Rough figures, taken from calculations and perturbed at random.

The value we adopt for the approximate DFT (r2SCAN) metastable (0/1+) thermodynamic transition level above the valence band edge of the F-Ca pair (F(O)–Ca(Hf)) in monoclinic HfO₂ (remark: the host may rearrange around Ca_Hf–F_O(+1)) is 0.14 eV.
We report the approximate hybrid DFT (HSE06) (2-/0) thermodynamic transition level above the valence band edge for the Y-F pair (Y(Hf)–F(O)) in ordered Hf₀.₅Zr₀.₅O₂ (Pc, atomically ordered alloy) as 4.97 eV.
In this work, the energy to transfer the dopant from the Si₀.₅Ge₀.₅ interior to the interface for C_Ge or C_Si at the Si₀.₅Ge₀.₅/Ge(001) heterointerface (1.55·10¹⁴ at./cm²) (remark: the alloy is an ordered stand-in) at the approximate DFT (r2SCAN) level is -0.02 eV.
Approximate DFT (r2SCAN) puts the energy at the top of the highest solute-atom jump for diffusion of N-site As via N vacancies in rock-salt ZrN at 3.35 eV.
The approximate hybrid DFT (HSE06) binding energy of the complex (neutral defects, positive = bound) for the vacancy-Be pair (V(Ga)–Be(Ga)) in zinc-blende GaAs (F-43m) (remark: Be_Ga–v_Ga(0) can rearrange into a lower defect; the host may rearrange around Be_Ga–v_Ga(0); Be_Ga–v_Ga can rearrange into a lower defect; v_Ga can rearrange into a lower defect) is about 0.6 eV.
Density functional theory with approximate HSE06 + spin-orbit coupling puts the VBO (first layer relative to the second layer) for ZnSe/Mg₀.₈₇₅Cd₀.₁₂₅S on a (001) GaAs substrate at 1.4 eV.
